Estimates from a network trained on simulations for real and hypothetical materials (not simulated directly)

With ML-r2SCAN with HSE06 band edges, we obtain for IrSn on ZnO(0001) (remark: this method failed a lab check) an electron Schottky barrier of -0.11 eV. Calculations on PtSn4 on an InAs(110) substrate with ML-r2SCAN with HSE06 band edges (remark: this method failed a lab check) yield an electron Schottky barrier of -0.33 eV. Calculations on LaZn5 on a SiGe(001) substrate with ML-r2SCAN with HSE06 band edges (remark: this method failed a lab check) yield an electron Schottky barrier of 0.45 eV. Calculations on Er5Ga3 on a ZnO(0001) substrate with ML-r2SCAN with HSE06 band edges (remark: this method failed a lab check; 4f levels left out) yield an electron Schottky barrier of -0.43 eV. With ML-r2SCAN with HSE06 band edges, we obtain for VPd3 on a 6H-SiC(0001) substrate (remark: this method failed a lab check) an electron Schottky barrier of 1.40 eV. With ML-r2SCAN with HSE06 band edges, we obtain for La2Ni3 on Ge(110) (remark: this method failed a lab check) an electron Schottky barrier of 0.64 eV. Calculations on CoPt3 on a Cd2SeTe(001) substrate with ML-r2SCAN with HSE06 band edges (remark: this method failed a lab check) yield an electron Schottky barrier of 0.19 eV. With ML-r2SCAN with HSE06 band edges, we obtain for Au3Cu on a ZnO(000-1) substrate (remark: this method failed a lab check) an electron Schottky barrier of 0.94 eV. Calculations on PtAl2 on BAs(001) with ML-r2SCAN with HSE06 band edges (remark: this method failed a lab check) yield an electron Schottky barrier of 1.40 eV. With ML-r2SCAN with HSE06 band edges, we obtain for PdSb2 on 6H-SiC(000-1) (remark: this method failed a lab check) an electron Schottky barrier of 1.32 eV. With ML-r2SCAN with HSE06 band edges, we obtain for VPt2 on an AlGaN2(0001) substrate (remark: this method failed a lab check) an electron Schottky barrier of 2.10 eV. With ML-r2SCAN with HSE06 band edges, we obtain for Pt2Si on ZnS(110) (remark: this method failed a lab check) an electron Schottky barrier of 1.68 eV.